Crystal, Space group, Case, Method, Remark, Result
C2/c SnNb2O6 (100)/P-31m CaSb2O6 (10-12), -, -, ML-r²SCAN+rVV10, this method failed a lab check, work of separation 0.8 J/m²
GeIn2As4O11, C2, -, ML-DFT-HSE06, -, static dielectric constant 8
Rh6PdIr35Co7V15(20-1), C2/m, -, ML-DFT-r2SCAN, -, work function 4.8 eV
ordered ZnTe0.75Se0.25, P-43m, H interstitial defect, "an ML model of the study of a defect (r²SCAN+rVV10, against HSE06's band edges)", further charges may be stable, "defect's formation energy in mid-gap, under the growth that favours it 2.1 eV"
Rb2TcF6, P-3m1, "(11-20) surface, from the bulk band edges", ML-DFT-r2SCAN, -, ionization energy 6.9 eV
Co2Tl2O3, C2/c, -, ML-DFT-r2SCAN, -, mean electron effective mass 0.6 m_e
Sc2Zn3Pb2O10, P21, -, ML-DFT-r2SCAN, -, bulk modulus 144 GPa
"amorphous Si–Al–Sc–O (24.3 at.% Si, 8.8 at.% Al, 2.1 at.% Sc and 64.9 at.% O)", -, -, ML-DFT-r2SCAN, a learned potential made the glass, predicted gap with tail states 4.5 eV
MgZnTe2, R3m, interstitial Te, ML-r²SCAN+rVV10 with HSE06 band edges, further charges may be stable, transition level above valence band (+1/0) 0.4 eV
"SrSnO3–LaScO3 heterointerface, (001) orientation, at the in-plane lattice constant of AgTaO3", -, -, an ML model of a dielectric-dependent hybrid with spin–orbit coupling, this method failed a lab check, electron barrier from the first layer into the second 2.4 eV
VNi2Ga contact to Si (001), -, -, ML-r²SCAN with HSE06 band edges, this method failed a lab check, electron barrier 0.5 eV
PbKBr3, Pnma, -, ML-DFT-r2SCAN, -, electronic permittivity by r2SCAN 3.8
W, Im-3m, dilute Eu solute, ML-DFT-r2SCAN, -, heat of solution from its element 4.4 eV
TiN (001)/Ti-terminated Ti2SC (0001), -, -, ML-r²SCAN+rVV10, this method failed a lab check, work of separation 2.9 J/m²
RhLaSr3O6, R-3c, "Sr–La antisite pair, charge: 0", ML-DFT-r2SCAN, -, energy to exchange two nearby atoms 0.9 eV
amorphous GeSbTeSe (atomic ratio Ge:Sb:Te:Se = 33:14:10:43), -, -, an ML model of a learned potential, -, density 4.9 g/cm³
BiRbO2, P-3m1, -, ML-r²SCANh, -, static dielectric constant 9
Fm-3m Cu (111)/Cmcm BaPdS2 (110), -, -, ML-r²SCAN+rVV10, this method failed a lab check, work of separation 1.0 J/m²
TiMgO3(11-20), R-3, -, ML-DFT-r2SCAN, -, surface energy 1.3 J/m2
GaAg2Y, P63/mmc, -, ML-DFT-r2SCAN, -, bulk modulus 86 GPa
"AlSb0.0625P0.9375–Ga0.5Al0.5P heterointerface, (001) orientation, at the in-plane lattice constant of AlAs0.36P0.64", -, -, ML-HSE06 with spin–orbit coupling, this method failed a lab check, hole barrier from the first layer into the second 0.0 eV
"Ge0.1875Si0.8125–Ge0.5625Si0.4375 heterointerface, (001) orientation, at the in-plane lattice constant of Si0.03125Ge0.96875", -, -, ML-HSE06 with spin–orbit coupling, this method failed a lab check, hole barrier from the first layer into the second -0.2 eV
Na (110)/V2C (110), -, -, ML-r²SCAN+rVV10, this method failed a lab check, work of separation 1.3 J/m²
SrGe2P2, P42mc, S-on-P substitution, ML-r²SCAN with HSE06 band edges, further charges may be stable, transition level above valence band (+1/0) 1.1 eV
CuLaSe2(203), P2/m, -, ML-r²SCAN+rVV10, -, ionization energy 4.8 eV
Al2O3 with a crystalline Pt3Ni overlayer, -, -, ML-DFT-r2SCAN, a learned potential made the glass, unrelaxed work of separation 1.2 J/m²
In (101)/Ti2N (111), -, -, ML-r²SCAN+rVV10, this method failed a lab check, work of separation 1.8 J/m²
Zn4BaGeAs2(112), P4/mmm, -, ML-DFT-r2SCAN, -, surface energy 0.5 J/m2
Au2Pd3In2La4, P2/m, -, ML-DFT-r2SCAN, -, shear modulus 22 GPa
Mg3Be6Cu2Ni4, Cmmm, -, ML-DFT-r2SCAN, -, formation energy -0.2 eV/atom
largely disordered LaMg on amorphous HfSiO4, -, -, ML-DFT-r2SCAN, a learned potential made the glass; this method failed a lab check, effective work function 3.6 eV
RuZnN2, I-42d, -, ML-DFT-HSE06, -, predicted band gap 0.0 eV